Machine-learning estimates, not calculations

Calculations on a Cu(111) coating on CdF2(111) with ML-r2SCAN+rVV10 (remark: this method failed a lab check: a work of adhesion's change between two substrates) yield a work of separation of 0.8 J/m². Calculations on the Mo(110) (Im-3m)/NiSi3P4(102) (I-42m) interface with ML-r2SCAN+rVV10 (remark: this method failed a lab check: work of separation) yield a work of separation of 3.3 J/m².